Estimated by a model fitted to DFT

According to ML-estimated r2SCAN+rVV10, P42/mnm MgSb2O6(100) on P4/nmm LaOBr(001) has a work of separation per unit area of 0.26 J/m2.
According to ML-estimated r2SCAN+rVV10, LiC(112) (Immm)/Li₂Te(111) (Fm3̄m) has a work of separation per unit area of 0.61 J/m2.
According to ML-estimated r2SCAN+rVV10, Ta₂C(0001) (P3̄m1)/LaCu₂(0001) (P6/mmm) has a work of separation per unit area of 4.06 J/m2.
At the ML-estimated r2SCAN+rVV10 level, Mo(110) (Im3̄m)/CuScS₂(112̄0) (P3m1) (remark: this method failed a lab check: work of separation) shows a work of separation per unit area of 2.33 J/m2.
At the ML-estimated r2SCAN+rVV10 level, Ta₂Ni(211) (I4/mcm)/RbHoSe₂(101̄4) (R3̄m) (remark: this method failed a lab check: work of separation) shows a work of separation per unit area of 1.57 J/m2.
At the ML-estimated r2SCAN+rVV10 level, YIr₂(111) (Fd3̄m)/Co(0001) (P6₃/mmc) shows a work of separation per unit area of 3.32 J/m2.
According to ML-estimated r2SCAN+rVV10, Pm-3m YMg(110) on P6222 NbSi2(10-10) has a work of separation per unit area of 3.02 J/m2.
According to ML-estimated r2SCAN+rVV10, V₃B₄(110) (Immm)/NiSi(001) (Pnma) has a work of separation per unit area of 3.33 J/m2.
According to ML-estimated r2SCAN+rVV10, BiO₂(100) (C2/c)/CdCN₂(011̄2) (R3̄m) has a work of separation per unit area of 0.46 J/m2.
According to ML-estimated r2SCAN+rVV10, Cu₃TaS₄(110) (P4̄3m)/LuNiSb(110) (F4̄3m) has a work of separation per unit area of 1.42 J/m2.
At the ML-estimated r2SCAN+rVV10 level, Bi(0001) (R3̄m)/Ti₃O(101̄0) (P3̄1c) shows a work of separation per unit area of 2.05 J/m2.
At the ML-estimated r2SCAN+rVV10 level, TmAu(110) (Pm3̄m)/TiTc(110) (Pm3̄m) shows a work of separation per unit area of 3.21 J/m2.